Properties predicted by machine learning for materials that may not exist

We ran ML-r2SCAN meta-GGA on a-Al<sub>2</sub>O<sub>3</sub> covered by crystalline TaV (remark: a learned potential made the glass; this method failed a lab check) and found that its metal gate effective work function is 3.95 eV.
When a-HfO<sub>2</sub> covered by crystalline Ti<sub>3</sub>HfN<sub>4</sub>, with 4.5 interfacial O atoms per nm² is calculated with ML-r2SCAN meta-GGA (remark: a learned potential made the glass; this method failed a lab check), the metal gate effective work function is 4.80 eV.